Surrogate-model predictions

crystal & functional & remark & work of separation [J/m²] \\
\hline
P42/mnm SnO2(100) on Immm LiC(011) & ML-r2SCAN+rVV10 & - & 0.82 \\
SrNbO3(010)/cadmium germanium arsenide (100) & ML-r2SCAN+rVV10 & this method failed a lab check: work of separation & 1.55 \\
CuZn(110)–β-gallia-structured gallium oxide (010) interface & ML-r2SCAN+rVV10 & this method failed a lab check: a work of adhesion's change between two substrates & 1.72 \\
nickel monoboride (010)/Nb2Se3(10-1) & ML-r2SCAN+rVV10 & - & 0.96 \\
Cr5B3(101)/strontium titanate (100) & ML-r2SCAN+rVV10 & this method failed a lab check: work of separation & 2.88 \\
Fm-3m LaMg3(110) on Cmcm VB(010) & ML-r2SCAN+rVV10 & - & 2.89 \\
palladium(111)–4H-structured silicon carbide (10−10) interface & ML-r2SCAN+rVV10 & this method failed its lab check & 3.56 \\
LuMg(100)/dicalcium silicate (100) & ML-r2SCAN+rVV10 & this method failed a lab check: work of separation & 1.11 \\